orthorhombic PtGe (001)/hexagonal GaN (11-20) contact by ML-r²SCAN+rVV10 with HSE06 band edges (remark: this method failed a lab check) => φBn 1.14 eV
SnSe (space group Pmna) by ML-r²SCAN => shear modulus 14.4 GPa